Machine-learning estimates, not calculations

surrogate r2SCAN meta-GGA gives interstitial carbon (Cᵢ) diffusion in α-quartz germanium(IV) oxide (+2 charge state) a migration barrier of 1.23 eV.

surrogate r2SCAN meta-GGA predicts that interstitial palladium (Pdᵢ) diffusion in tetragonal zirconium(IV) oxide (neutral) has a migration barrier of 1.32 eV.

surrogate HSE06 hybrid DFT gives interstitial arsenic (Asᵢ) diffusion in tetragonal strontium titanium trioxide (+3 charge state) a migration barrier of 1.09 eV.

ML-predicted r2SCAN meta-GGA predicts that interstitial selenium (Seᵢ) diffusion in corundum aluminum(III) oxide (-2 charge state) has a migration barrier of 1.95 eV.

ML-predicted r2SCAN meta-GGA predicts that interstitial arsenic (Asᵢ) diffusion in bixbyite scandium sesquioxide (+1 charge state) has a migration barrier of 1.26 eV.

ML-r2SCAN meta-GGA gives the fluorine–vacancy pair moving on the silicon sublattice in Si (elemental silicon) (+1 charge state) a migration barrier of 2.39 eV.

ML-r2SCAN meta-GGA predicts that the cadmium–vacancy pair moving on the tantalum sublattice in bcc elemental tantalum has a migration barrier of 1.03 eV.

ML-r2SCAN meta-GGA predicts that interstitial tellurium (Teᵢ) diffusion in diamond-cubic carbon (neutral) has a migration barrier of 6.32 eV.

ML-estimated HSE06 hybrid DFT predicts that interstitial nitrogen (Nᵢ) diffusion in ordered ferroelectric hafnium zirconate (-1 charge state) has a migration barrier of 1.03 eV.

ML-predicted r2SCAN meta-GGA gives the molybdenum–vacancy pair moving on the silicon sublattice in 4H-carborundum (+2 charge state) a migration barrier of 5.79 eV.

surrogate r2SCAN meta-GGA gives interstitial bromine (Brᵢ) diffusion in α-quartz silicon(IV) oxide (+1 charge state) a migration barrier of 0.4 eV.

ML-estimated r2SCAN meta-GGA predicts that interstitial fluorine (Fᵢ) diffusion in C54 titanium disilicide has a migration barrier of 0.93 eV.